Within ML-r2SCAN+U and HSE06, Na2V3O8 (P4bm) is found to have a second-order elastic constant C13 of 24 GPa.

Within ML-DFT (r2SCAN), Sm2CoRu3Ga4 (P-4m2) is found to have a second-order elastic constant C13 of 110 GPa.

Within ML-DFT (r2SCAN), Cr2MoIr6Os6 (R-3m) is found to have a second-order elastic constant C13 of 191 GPa.

BiLa2Se4 (I-42d) was studied in ML-r2SCAN+rVV10, where its second-order elastic constant C13 equals 37 GPa.

Within ML-DFT (r2SCAN), Ni2Zn5Ga (Pbam) is found to have a second-order elastic constant C13 of 97 GPa.

Within ML-DFT (r2SCAN), Sr2Au2Ge (C2/m) is found to have a second-order elastic constant C13 of 34 GPa.

Within ML-r2SCAN+rVV10 and r2SCAN, SrLa2Te4 (I-42d) is found to have a second-order elastic constant C13 of 24 GPa.

Within ML-DFT (r2SCAN), Nb2O2(SO4)3 (Pna2_1) is found to have a second-order elastic constant C13 of 27 GPa.

BaLa3Mg32Al16 (P-62m) was studied in ML-DFT (r2SCAN), where its second-order elastic constant C13 equals 27 GPa.

Ti2Nb7O9 (P4/mmm) was studied in ML-r2SCAN+U, where its second-order elastic constant C13 equals 131 GPa.

Within ML-DFT (r2SCAN), Ca2Nb8BiAuN2 (Pmc2_1) is found to have a second-order elastic constant C13 of 76 GPa.

Within ML-DFT (r2SCAN), PdCu4Al4 (I4/mmm) is found to have a second-order elastic constant C13 of 125 GPa.